Crystal  Symmetry  System  Functional  Remark  Result
a-Mg–Si–La–O–N (17.1 at.% Mg, 14.5 at.% Si, 11.1 at.% La, 46.4 at.% O and 10.9 at.% N)  -  -  ML-r2SCAN meta-GGA  a learned potential made the glass  formation energy -2.77 eV/atom
CsAsS2  P1, #1  -  ML-r2SCAN+rVV10  -  hole mass 4.6 m_e
HfZr3CoRh(010) surface  P21, #4  -  ML-r2SCAN meta-GGA  -  work function 3.64 eV
BaAlSn3  Cmcm, #63  -  ML-r2SCAN meta-GGA  -  phonon-limited resistivity at 300 K 26.1 μΩ cm
ZnTe(001) contacted by YSe  -  -  ML-r2SCAN with HSE06 band edges  this method failed a lab check  electron barrier 1.07 eV
Co2MnSi(110)/MgF2(101) interface, fit 2  -  -  ML-r2SCAN+rVV10 with HSE06 band edges  this method failed a lab check  electron barrier 3.41 eV
Sr2MgTeO6  P-1, #2  V_O  ML-r2SCAN with HSE06 band edges  further charges may be stable  transition level above valence band (+1/0) 2.21 eV
Mg3Ru2LiSn3  P-62m  -  ML-r2SCAN meta-GGA  -  shear modulus 43.7 GPa
Sr16Ag4PdPt  Pmm2  -  ML-r2SCAN meta-GGA  -  plasma frequency 1.95 eV
Zr2MnNbO6  Pnma, #62  -  ML-r2SCAN+U  -  hole mass 3.5 m_e
La6Ti3Cu2Ge5  P-4m2, #115  -  ML-r2SCAN meta-GGA  -  phonon-limited resistivity at 300 K 176 μΩ cm
a-GaUSe (atomic ratio Ga:U:Se = 47:16:37)  -  -  an ML model of a learned potential  -  density 4.89 g/cm³